# Learned estimates of DFT results for possibly hypothetical materials (not calculations)

GeLaSn [I4/mmm, tetragonal], neutral La monovacancy (V(La)), La-rich / ML-r²SCAN / formation energy: 4.39 eV
BiKSr4Te3 [Pnma, orthorhombic], neutral Te monovacancy (V(Te)), Te-rich / ML-r2SCAN+rVV10 / formation energy: 4.62 eV
B2O6W [P42/mnm, tetragonal], neutral W monovacancy (V(W)), W-rich / ML-r²SCAN / formation energy: 14.72 eV
NbO6Sr2Tl [R-3, rhombohedral], neutral O monovacancy (V(O)), O-rich / ML-HSE / formation energy: 2.63 eV
F16V3Zn7 [Pm, monoclinic], neutral vanadium monovacancy (v(V)), V-rich / ML-r2SCAN+rVV10 / formation energy: 0.70 eV
Li3S4V [I-42m, tetragonal], neutral vanadium monovacancy (v(V)), V-rich / ML-r²SCAN / formation energy: 6.47 eV
KO4Pt [I41/a, tetragonal], neutral O monovacancy (V(O)), O-rich / ML-r²SCAN / formation energy: 0.09 eV
YCrTeO6 [P42nm], neutral O vacancy, O-rich / ML-r²SCAN / formation energy: 3.24 eV
Bi2S8Zn5 [I-4m2, tetragonal], neutral S monovacancy (V(S)), S-rich / ML-r2SCAN+rVV10 / formation energy: 2.04 eV
AgK4ScTe [R3m, rhombohedral], neutral Ag monovacancy (V(Ag)), Ag-rich / ML-r2SCAN+rVV10 / formation energy: 0.34 eV
LaS3Sb [Pnma, orthorhombic], neutral Sb monovacancy (V(Sb)), Sb-rich / ML-r2SCAN+rVV10 / formation energy: 2.57 eV
SeSn4Te3 [Pmm2, orthorhombic], neutral Sn monovacancy (V(Sn)), Sn-rich / ML-r2SCAN+rVV10 / formation energy: 0.20 eV